Estimates, from a fitted model

# ML-estimated cell parameter a [Å]; ML-estimated incompressibility [gigapascals]
hexagonal NaMnBO3 (P-6, No. 174), 9.27 87
Cr5Al2Sb (I4/mcm), 7.37 109
cubic CeAl12Fe4 (Im-3, No. 204), 9.36 115
Rb3LiMo2H12O14 (R3c), 10.43 18.9
cubic NdB12 (Fm-3m, No. 225), 7.59 215
tetragonal Tm2CdGe2 (P4/mbm, No. 127), 7.52 84
PrSi2B2 (I4/mmm), 3.929 125
cubic EuSnPt (P2_13, No. 198), 7.08 76